Compound, Symmetry, System, Functional, Remark, Result
film of tetragonal HfO2(100) on monoclinic La2Si2O7(011), -, -, ML-r2SCAN+rVV10, this method failed a lab check, interface separation energy 1.88 J/m^2
C12H19N5O2, P-1, "point defect v_O^0, in the oxygen-rich limit", ML-r²SCAN, -, energy of formation 2.95 eV
amorphous Ni59Mo26La10P5, -, -, ML-r²SCAN, a learned potential made the glass, mass density (ρ) 8.67 g/cm3
In3AcTe2S2, P2_1/c, -, ML-r2SCAN and r2SCAN+rVV10, -, ε_s 17.9
(011) Ga3RhBa surface, Imma, -, ML-r²SCAN, -, surface energy γ 0.90 J/m^2
Bi4Au3La3, I-43d, point defect H_i, ML-DD-RSH-CAM, further charges may be stable, (+/0) level relative to the valence band maximum 0.60 eV
(100) Co3Mn surface, Pm-3m, -, ML-r²SCAN, -, work function Φ 4.22 eV
Pt5Ga3, Cmmm, (110) surface, ML-r²SCAN, -, surface energy γ 1.29 J/m^2
Sc3Ru3Mn2P, R3m, -, ML-r²SCAN, -, bulk modulus 142 GPa
Cu2ZnIn2S5, Cm, "neutral S vacancy, S-rich", ML-r²SCAN, -, energy of formation 2.11 eV
ScPZn4, Pmma, -, ML-r²SCAN, -, unscreened plasma frequency 3.72 eV
(112) CuZnS2O8 surface, P2_1/c, -, ML-r2SCAN+U+rVV10, -, surface energy γ 0.65 J/m^2